triclinic La<sub>2</sub>Lu<sub>3</sub>Al<sub>3</sub>In<sub>2</sub>Sb<sub>10</sub> [P-1], (1 0 0) facet, from the bulk band edges
functional: ML-HSE06
electron affinity χ: 3.7 eV